Crystal, Symmetry, Method, Remark, Result
AcCrUO6, P-1, ML-r2SCAN+U, -, formation enthalpy -3.24 eV/atom
PtSn deposited on ZnO(10-10), -, ML-r2SCAN with HSE06 band edges, this method failed a lab check, Schottky barrier to the conduction band 0.07 eV